Surrogate-model predictions

{"formula": "MAX-phase Ti2AlN (0001)/cubic ZrMo2 (111)", "xc": "surrogate r²SCAN+rVV10", "work of separation [J/m²]": 5.17}
{"formula": "hexagonal Re (10-11)/hexagonal HfB2 (0001)", "xc": "surrogate r²SCAN+rVV10", "work of separation [J/m²]": 6.08}
{"formula": "hexagonal BaAg5 (0001)/tetragonal Ba2Nb5O9 (001)", "xc": "surrogate r²SCAN+rVV10", "work of separation [J/m²]": 1.38}
{"formula": "trigonal MgBe2N2 (0001)/rhombohedral NaLuS2 (0001)", "xc": "surrogate r²SCAN+rVV10", "work of separation [J/m²]": 0.35}
{"formula": "bcc Li (111)/hexagonal Ru (10-11)", "xc": "surrogate r²SCAN+rVV10", "work of separation [J/m²]": 2.89}
{"formula": "Ca (111)–δ-MoN-type MoN (10−11) interface", "xc": "surrogate r²SCAN+rVV10", "remark": "this method has passed no lab check, and failed one on pairs that react", "work of separation [J/m²]": 2.66}
{"formula": "CaFe2O4-type SrY2O4 (001)/monoclinic XeF4 (10-2)", "xc": "surrogate r²SCAN+rVV10", "work of separation [J/m²]": 1.44}
{"formula": "cubic RhSi (100)/triclinic HfZrO4 (001) [baddeleyite (001)]", "xc": "surrogate r²SCAN+rVV10", "remark": "this method failed a lab check: work of separation", "work of separation [J/m²]": 1.17}
{"formula": "cubic TiW (110) [bcc (110)]/hexagonal Ho (0001)", "xc": "surrogate r²SCAN+rVV10", "work of separation [J/m²]": 3.31}
{"formula": "α-Ti2Se (110)/CsCl-type PrHg (110)", "xc": "surrogate r²SCAN+rVV10", "work of separation [J/m²]": 2.25}
{"formula": "Hf (0001)–orthorhombic perovskite-type NaTaO3 (010) interface", "xc": "surrogate r²SCAN+rVV10", "remark": "this method failed a lab check: a work of adhesion's change between two substrates", "work of separation [J/m²]": 1.36}
{"formula": "bcc Li (110)/cubic Fe (110)", "xc": "surrogate r²SCAN+rVV10", "work of separation [J/m²]": 2.16}
{"formula": "hexagonal CdS (11-20)/orthorhombic P2O5 (100)", "xc": "surrogate r²SCAN+rVV10", "work of separation [J/m²]": 0.14}
{"formula": "Ca (111)–S-terminated 211 MAX-type Ti2SC (0001) interface", "xc": "surrogate r²SCAN+rVV10", "remark": "this method has passed no lab check, and failed one on pairs that react", "work of separation [J/m²]": 2.78}
{"formula": "δ-Ni2Si (001)/cubic V3Sb (100)", "xc": "surrogate r²SCAN+rVV10", "work of separation [J/m²]": 4.17}
{"formula": "Cmcm SrSn(001) on Fm-3m PbSe(100)", "xc": "surrogate r²SCAN+rVV10", "remark": "this method failed a lab check: work of separation", "work of separation [J/m²]": 0.81}
{"formula": "orthorhombic NbB (111)/cubic ZrN (100)", "xc": "surrogate r²SCAN+rVV10", "work of separation [J/m²]": 2.84}
{"formula": "Na (110)–FeSi-type CoSi (001) interface", "xc": "surrogate r²SCAN+rVV10", "remark": "this method has passed no lab check, and failed one on pairs that react", "work of separation [J/m²]": 1.4}
{"formula": "Pm-3n V3Sb(100) on P63/mmc Zr(0001)", "xc": "surrogate r²SCAN+rVV10", "work of separation [J/m²]": 3.59}
{"formula": "orthorhombic BaAg2 (112)/hexagonal HfB2 (10-11)", "xc": "surrogate r²SCAN+rVV10", "work of separation [J/m²]": 1.96}
{"formula": "I4/mcm CuAl2(101) on I-42d CuAlS2(101)", "xc": "surrogate r²SCAN+rVV10", "remark": "this method failed a lab check: work of separation", "work of separation [J/m²]": 1.15}
{"formula": "cubic PtAl (110)/fluorite CaF2 (110)", "xc": "surrogate r²SCAN+rVV10", "remark": "this method failed a lab check: work of separation", "work of separation [J/m²]": 1.07}
{"formula": "orthorhombic MoP2 (010)/fcc Al (111)", "xc": "surrogate r²SCAN+rVV10", "work of separation [J/m²]": 1.59}
{"formula": "Fm-3m Co2MnSn(100) on Fm-3m Cu(110)", "xc": "surrogate r²SCAN+rVV10", "work of separation [J/m²]": 3.63}
{"formula": "Co(0001) on IrO2(110) (rutile structure)", "xc": "surrogate r²SCAN+rVV10", "remark": "this method has passed no lab check, and failed one on pairs that react", "work of separation [J/m²]": 2.96}
{"formula": "hexagonal Mg (0001)/hexagonal NdGa2 (0001)", "xc": "surrogate r²SCAN+rVV10", "work of separation [J/m²]": 1.73}
{"formula": "F-43m AlP(110) on Pnma K2SO4(001)", "xc": "surrogate r²SCAN+rVV10", "work of separation [J/m²]": 0.52}
{"formula": "tetragonal Zr5Te4 (110)/tetragonal Mo2B (001)", "xc": "surrogate r²SCAN+rVV10", "work of separation [J/m²]": 2.13}
{"formula": "1T-PtTe2 (0001)/CsCl-type LiTl (110)", "xc": "surrogate r²SCAN+rVV10", "work of separation [J/m²]": 0.84}
{"formula": "tetragonal NbPd3 (112)/cubic ZrMo2 (111)", "xc": "surrogate r²SCAN+rVV10", "work of separation [J/m²]": 4.61}
{"formula": "tetragonal W5Si3 (110)/orthorhombic Ag2SO4 (011)", "xc": "surrogate r²SCAN+rVV10", "remark": "this method failed a lab check: work of separation", "work of separation [J/m²]": 2.01}
{"formula": "L10 MnPt (001)/tetragonal MgH2 (100)", "xc": "surrogate r²SCAN+rVV10", "remark": "this method failed a lab check: work of separation", "work of separation [J/m²]": 1.64}